{"formula": "PrAsO4", "sg": "P21/c", "xc": "ML-r²SCAN", "integrated intensity of the strongest infrared absorption band [km/mol]": 685}
{"formula": "Fr1 Ni1 P1 S4", "sg": "I4/mcm", "xc": "ML-r²SCAN+rVV10 and r²SCAN", "integrated intensity of the strongest infrared absorption band [km/mol]": 966}
{"formula": "Ba1 C2 O6 Sr1", "sg": "Pm", "xc": "ML-r²SCAN", "integrated intensity of the strongest infrared absorption band [km/mol]": 2412}
{"formula": "Nb2 Ni4 O12 Te1", "sg": "R3m", "xc": "ML-r²SCAN", "integrated intensity of the strongest infrared absorption band [km/mol]": 3501}
{"formula": "Tb3GaO6", "sg": "Cmc21", "xc": "ML-r²SCAN", "integrated intensity of the strongest infrared absorption band [km/mol]": 1160}
{"formula": "Ba4Zn2WSeO12", "sg": "P4/nmm", "xc": "ML-r²SCAN", "integrated intensity of the strongest infrared absorption band [km/mol]": 4308}
{"formula": "F3 In2 O1", "sg": "Amm2", "xc": "ML-r²SCAN+U and HSE06", "integrated intensity of the strongest infrared absorption band [km/mol]": 504}
{"formula": "Cu1 Li1 Te1", "sg": "P213", "xc": "ML-r²SCAN", "integrated intensity of the strongest infrared absorption band [km/mol]": 351}